This document contains no calculations or measurements, only machine-learned estimates of what each named method would give. Some random noise has been added.

Applied to the (Sc_i + Ni_Ti) complex in tetragonal TiSrO3, surrogate HSE06 gives the binding energy for neutral defects (positive if bound) as 6.9 eV.
The entry for the Zn(Ca)–Cl(i) pair in cubic calcium fluoride records the surrogate HSE06 E_b for neutral defects (> 0 is attractive) as about 2.08 eV.
If surrogate HSE06 is used for a Se substitutional on N neighboring a Bi substitutional on N (Se_N–Bi_N) in hexagonal BN, the resulting association energy for neutral pair from neutral constituents (> 0 is attractive) is 0.5 eV.
Note that the surrogate HSE06 E_b (energy cost of separating the pair) for neutral defects for a vacancy of Ga next to Al on In's site in CuAu-I ordered InGaAs2 (P-4m2, an ordered alloy) is 0.6 eV.
Based on surrogate HSE06, the pair binding energy for neutral defects (positive if bound) for S_O-Sr_In in monoclinic InGaZnO4 (P2/m, ordered alloy structure) is estimated at 0.58 eV.
With the surrogate HSE06 functional, the pairwise binding energy for As substituting for Te immediately neighbouring an extra B atom on the monolayer in 1L-MoTe2 (remark: all defects neutral) works out to 1.0 eV.
The surrogate HSE06 value of the binding energy (energy released when two neutral defects form a neutral pair) for one Cu atom in place of a host Mo atom and As substituting for S on neighbouring sites in 1L-MoS2 is 0.66 eV.
